Estimates for ideal, clean interfaces

Compound, Theory, Remark, Work of separation [J/m^2]
film of Immm cesium peroxide (010) on P6_3/mmc tungsten disulfide (0001), ML-predicted r²SCAN+rVV10, -, 0.42
film of I4/mmm VNi3(001) on Cmcm nickel monoboride (111), ML-predicted r²SCAN+rVV10, -, 4.81
film of Fm-3m Co2FeAl(110) on Pnnm nickel diantimonide (110), ML-predicted r²SCAN+rVV10, -, 2.89
Fm-3m Al(111) on R-3m KLaTe2(0001), ML-predicted r²SCAN+rVV10, this method failed a lab check: work of separation, 0.21
Pm-3m AuZn(110) on Fm-3m LaMg3(110), ML-predicted r²SCAN+rVV10, -, 2.49
film of Cmcm scandium monosilicide (001) on Pmmn Ag3Sn(100), ML-predicted r²SCAN+rVV10, -, 1.78
film of P6_3/mmc Ti2AlN(0001) on Fd-3m YRh2(110), ML-predicted r²SCAN+rVV10, -, 4.6
aluminum(001)/TiO2-terminated cubic perovskite-type strontium titanate (001), ML-predicted r²SCAN+rVV10, this method failed a lab check: a work of adhesion's change between two substrates, 1.19